Estimates from a network trained on simulations for known or invented materials (not calculations)

| formula | symmetry | system | theory | remark | result |
|---|---|---|---|---|---|
| TmHO | F$\bar{4}$3m, #216 | - | ML-HSE06 | - | high-frequency dielectric constant ε$_∞$ 4.22 |
| TaBaO$_2$N | Cc, #9 | - | ML-r2SCANh | - | high-frequency dielectric constant ε$_∞$ 5.76 |
| Ag$_3$Nb | P4/mmm, #123 | (001) surface plane | ML-RPBE | - | ΔE_S (RPBE) -0.55 eV |
| Ga$_7$PtLa$_2$ | P4mm, #99 | - | ML-r2SCAN | - | ΔE$_f$ -0.75 eV atom⁻¹ |
| GaLa$_3$Se$_6$ | Cmc2$_1$, #36 | - | ML-HSE06 | - | high-frequency dielectric constant ε$_∞$ 6.34 |
| LiCu2CrBr8 | P-1 | - | ML-HSE06 | - | predicted band gap 1.59 eV |
| Pt$_2$NbGe$_2$ | P2$_1$/c, #14 | (20$\bar{1}$) surface plane | ML-r2SCAN | - | E$_{surf}$ 1.28 J m-2 |
| Cu$_3$Au(111) bonded to Ta$_3$N$_5$(011) (pseudobrookite type) | - | - | ML-r2SCAN+rVV10 | this method failed a lab check | work of separation W$_{sep}$ 1.31 J m-2 |
| SnSc$_6$Zr$_2$N$_3$ | P2$_1$/m, #11 | - | ML-r2SCAN, quasi-harmonic to first order | - | direction-averaged linear expansion coefficient α$_L$(300 K) computed with the r2SCAN functional 8.2 ×10⁻⁶ K⁻¹ |
| MgTa2CoP2O12 | C2/c | at 300 K | ML-r2SCAN+U | - | κ$_L$ (isotopically pure) 4.2 W m⁻¹ K⁻¹ |
| Pb$_2$SrCaO$_6$ | C2/c, #15 | - | ML-r2SCAN | - | r2SCAN high-frequency relative permittivity 4.19 |
| Hf$_2$SbSe$_2$ | R$\bar{3}$m, #166 | - | ML-r2SCAN+rVV10 | - | shear modulus of elasticity 24.0 GPa |
| K$_{0.5}$Ag$_{0.5}$NbO$_3$/YSc$_{0.5}$In$_{0.5}$O$_3$ heterojunction, strained to BaTiO$_3$ (001) | - | - | an ML model of a dielectric-dependent hybrid + spin-orbit coupling | this method failed a lab check | band offset VBM(K$_{0.5}$Ag$_{0.5}$NbO$_3$) − VBM(YSc$_{0.5}$In$_{0.5}$O$_3$) 0.52 eV |
| Ba$_{32}$PtCd$_7$Se$_{24}$ | P1, #1 | (10$\bar{1}$) surface plane | ML-r2SCAN+rVV10 | - | E$_{surf}$ 0.47 J m-2 |
| ScPt$_3$(110) (Pm$\bar{3}$m)/Cu$_2$WS$_4$(001) (I$\bar{4}$2m) interface | - | - | ML-r2SCAN+rVV10 | this method failed a lab check | work of separation W$_{sep}$ 1.37 J m-2 |
| NiBaF$_4$ | R3, #146 | - | ML-r2SCAN+U | - | effective hole mass 18.3 m0 |